Machine-learning estimates (not first-principles results).

ScCuSe2 (space group P-421m)
functional: ML-r2SCAN+rVV10 shifted to the HSE06 gap
n(0): 3.07

Ca<sub>2</sub>Lu<sub>2</sub>O<sub>8</sub>Te (space group Cc)
functional: ML-r2SCAN shifted to the HSE06 gap
n(0): 1.87

CuAl3O5 (space group C2/m)
functional: ML-r2SCAN shifted to the HSE06 gap
n(0): 1.82

Mg15Te4Se11 (space group P21)
functional: ML-r2SCAN shifted to the HSE06 gap
n(0): 2.16

BiLiSe<sub>4</sub>Zn<sub>2</sub> (space group I-42m)
functional: ML-r2SCAN+rVV10 shifted to the HSE06 gap
n(0): 2.74

Sr2Ta2O7 (space group Fd-3m)
functional: ML-r2SCAN shifted to the HSE06 gap
n(0): 2.04

H<sub>7</sub>N<sub>3</sub>O<sub>6</sub>Th<sub>7</sub> (space group P-1)
functional: ML-r2SCAN+rVV10 shifted to the HSE06 gap
n(0): 2.28

RbZnAgSe2 (space group Cmme)
functional: ML-r2SCAN+rVV10 shifted to the HSE06 gap
n(0): 2.32

Ba<sub>3</sub>Cl<sub>2</sub>F<sub>4</sub> (space group I4/mmm)
functional: ML-r2SCAN shifted to the HSE06 gap
n(0): 1.64

BaBi<sub>2</sub>Li<sub>2</sub>SnTe<sub>6</sub> (space group P2<sub>1</sub>/m)
functional: ML-r2SCAN shifted to the HSE06 gap with spin–orbit coupling
n(0): 4.02

PaRb<sub>4</sub>Se<sub>8</sub>Sr<sub>2</sub>Y (space group P-1)
functional: ML-r2SCAN+rVV10 shifted to the HSE06 gap
n(0): 2.15

K<sub>3</sub>MgO<sub>6</sub>Ru<sub>2</sub> (space group P-1)
functional: ML-r2SCAN shifted to the HSE06 gap
n(0): 2.42

Si9H7Ag2SbO (space group P-1)
functional: ML-r2SCAN+rVV10 shifted to the HSE06 gap
n(0): 2.68

ordered Hg<sub>0.5</sub>Zn<sub>0.5</sub>S (space group P4/nmm)
functional: ML-r2SCAN+rVV10 shifted to the HSE06 gap
n(0): 2.60

ordered Rb<sub>0.5</sub>Li<sub>0.5</sub>ReO<sub>4</sub> (space group C2/m)
functional: ML-r2SCAN shifted to the HSE06 gap
n(0): 1.81

CoNb<sub>2</sub>O<sub>9</sub>Ra<sub>3</sub> (space group P-3m1)
functional: ML-r2SCAN+U shifted to the HSE06 gap
n(0): 2.18

Ba3PbBi6Se13 (space group P21/m)
functional: ML-r2SCAN+rVV10 shifted to the HSE06 gap
n(0): 3.44

MoNa<sub>2</sub>Se<sub>4</sub> (space group Immm)
functional: ML-r2SCAN+rVV10 shifted to the HSE06 gap
n(0): 2.97

F<sub>8</sub>GaKNa<sub>2</sub> (space group P2/m)
functional: ML-r2SCAN shifted to the HSE06 gap
n(0): 1.386

CaCl<sub>2</sub>H<sub>2</sub>O<sub>2</sub>Zn (space group P3m1)
functional: ML-r2SCAN+rVV10 shifted to the HSE06 gap
n(0): 1.69

Al<sub>5</sub>P<sub>3</sub>Se<sub>3</sub> (space group Pmm2)
functional: ML-r2SCAN shifted to the HSE06 gap
n(0): 2.53

As<sub>8</sub>K<sub>2</sub>Mg<sub>7</sub>Sn<sub>2</sub> (space group P-4m2)
functional: ML-r2SCAN+rVV10 shifted to the HSE06 gap
n(0): 2.89

Cs2PaF2Cl4 (space group I4/mmm)
functional: ML-r2SCAN+rVV10 shifted to the HSE06 gap
n(0): 1.61

Cs<sub>2</sub>K<sub>2</sub>S<sub>4</sub>Ti (space group P4<sub>2</sub>/mcm)
functional: ML-r2SCAN+rVV10 shifted to the HSE06 gap
n(0): 1.96